Estimates, from a fitted model

# ML-estimated Debye characteristic temperature of MgGeSb$_{2}$: 204 kelvin
The accepted ML-estimated band-gap energy of In$_{2}$S$_{2}$Se is 1.89 eV.
BaHfBrF$_{5}$ datasheet
ML-estimated bulk modulus B (typ.): 30 GPa
> what's the room-temperature ML-estimated fundamental gap of the gold holmium oxide AuHo$_{3}$O$_{6}$?
2.85 eV